| Compound | Space group | Method | Result |
|---|---|---|---|
| BaSnAs2O8 | P-3 | ML-r2SCAN | transverse elastic wave velocity v_t 2.6 km s⁻¹ |
| K6Tl5In5Cl22 | P21/c | ML-r2SCAN+rVV10 | cohesive energy per atom 3.2 eV/atom |
| Bi3GaVLaO10 | C2/m | ML-r2SCAN | ZPE 58 meV per atom |
| W4SeS7 | P4/mmm | ML-r2SCAN shifted to the HSE06 gap + SOC | maximum theoretical PV efficiency for a 0.5-micrometer-thick absorber (direct absorption only) 16 % |